Task: estimate the ML-r2SCAN meta-GGA result for InTeSe glass (atomic ratio In:Te:Se = 15:24:61) (remark: a learned potential made the glass).
Answer: static dielectric constant 21.9

Q: What does ML-r2SCAN meta-GGA give for amorphous S54Zn23Ga14Sn9 oxide (remark: a learned potential made the glass)?
A: The static dielectric constant is 7.32.